Surrogate-model predictions

monoclinic hafnium oxide, pair made of a missing oxygen atom and an interstitial sodium atom (V_{O}–Na_{i}) by surrogate HSE06 => binding energy (positive if they attract) (v_O(0) + Na_i(+1) → v_O–Na_i(+1)) 0.64 eV